Values estimated by a neural network (not calculations):

Compound & Space group & Case & Method & Remark & Result \\
\hline
Mg25Fe9Rh6 & P4122 & - & ML-DFT (r2SCAN) & - & formation energy per atom -0.12 eV atom⁻¹ \\
amorphous Si40Al31Y29 oxynitride with 31% N & - & - & ML-DFT (r2SCAN) & a learned potential made the glass & formation energy per atom (ΔE$_f$) -2.62 eV atom⁻¹ \\
In$_{0.875}$Al$_{0.125}$As$_{0.125}$P$_{0.875}$/Al$_{0.125}$In$_{0.875}$P heterostructure on a (110) InP substrate & - & - & ML-HSE06 + spin-orbit coupling & this method failed a lab check & conduction band offset of In$_{0.875}$Al$_{0.125}$P with respect to In$_{0.875}$Al$_{0.125}$As$_{0.125}$P$_{0.875}$ 0.03 eV \\
Ir$_2$B & I4/mcm, no. 140 & (112) face & ML-DFT (PBEsol) & - & E$_{vac}$ − E$_F$ 5.26 eV \\